Neural-network predictions for possibly hypothetical materials (not calculations):

When a-Ta0.75Y0.17Al0.08O1.58N0.45 is calculated with an ML model of a learned potential, the density is 6.09 g/cm³.
We ran an ML model of a learned potential on amorphous Si14Ga15As3Te68 and found that its density is 4.86 g/cm³.
When amorphous Ge22Ga10Te68 is calculated with an ML model of a learned potential, the density is 5.30 g/cm³.
We ran an ML model of a learned potential on amorphous Al50Si38Sr12 oxynitride with 12% N and found that its density is 2.94 g/cm³.
We ran an ML model of a learned potential on a-Te54As29Si17 and found that its density is 4.76 g/cm³.
We ran an ML model of a learned potential on a-Y2O3-SiO2-Al2O3-La2O3 (molar ratio 35.7:45:13.2:6.2) and found that its density is 4.23 g/cm³.
We ran an ML model of a learned potential on a-Si0.64Al0.36O1.05N0.52 and found that its density is 2.71 g/cm³.
When a-SiO2-Ta2O5-TiO2 (molar ratio 67.5:20.5:12) is calculated with an ML model of a learned potential, the density is 3.90 g/cm³.
We ran an ML model of a learned potential on a-Te52Se31Sb17 and found that its density is 5.54 g/cm³.
We ran an ML model of a learned potential on amorphous Al69Si31 oxynitride with 9% N and found that its density is 2.76 g/cm³.
We ran an ML model of a learned potential on a-La2O3-TiO2-Sc2O3 (molar ratio 32.8:54:13.1) and found that its density is 5.16 g/cm³.
When amorphous Si51La33Mg16 oxynitride with 34% N is calculated with an ML model of a learned potential, the density is 4.31 g/cm³.
When a-Se52Te21Ge18S9 is calculated with an ML model of a learned potential, the density is 4.26 g/cm³.
We ran an ML model of a learned potential on a-La0.6Si0.4O1.24N0.31 and found that its density is 5.14 g/cm³.
We ran an ML model of a learned potential on a-Si0.65Y0.31La0.04O0.99N0.56 and found that its density is 3.75 g/cm³.
When a-Si0.86Sc0.14O0.99N0.63 is calculated with an ML model of a learned potential, the density is 2.76 g/cm³.
We ran an ML model of a learned potential on a-Y2O3-Al2O3-SiO2-Ta2O5 (molar ratio 33.9:33.9:21.4:10.7) and found that its density is 4.59 g/cm³.
When a-Sb10Se90 is calculated with an ML model of a learned potential, the density is 4.38 g/cm³.
We ran an ML model of a learned potential on a-Al0.72Si0.28O1.09N0.36 and found that its density is 2.87 g/cm³.
When a-Ge42Se42Sb10S6 is calculated with an ML model of a learned potential, the density is 4.68 g/cm³.
When a-Te50Sb20Se18As12 is calculated with an ML model of a learned potential, the density is 5.60 g/cm³.
We ran an ML model of a learned potential on a-Ca0.62Si0.38O0.73N0.43 and found that its density is 3.26 g/cm³.
We ran an ML model of a learned potential on a-Ge29Si27Se22Te22 and found that its density is 4.26 g/cm³.
When a-Se59Si20Ga13Sb8 is calculated with an ML model of a learned potential, the density is 3.93 g/cm³.
We ran an ML model of a learned potential on a-S83Sb10Ge7 and found that its density is 2.60 g/cm³.
When a-Te52S21Sb16Se6Ge5 is calculated with an ML model of a learned potential, the density is 5.12 g/cm³.
When a-Te44Se25As16Sb15 is calculated with an ML model of a learned potential, the density is 5.37 g/cm³.
When amorphous La35Al34Si31 oxide is calculated with an ML model of a learned potential, the density is 4.10 g/cm³.
We ran an ML model of a learned potential on a-SiO2-La2O3 (molar ratio 87.6:12.4) and found that its density is 3.13 g/cm³.
When a-Si0.65Sr0.2La0.15O1.23N0.33 is calculated with an ML model of a learned potential, the density is 3.64 g/cm³.
We ran an ML model of a learned potential on a-Si0.51Sc0.49O1.19N0.38 and found that its density is 3.17 g/cm³.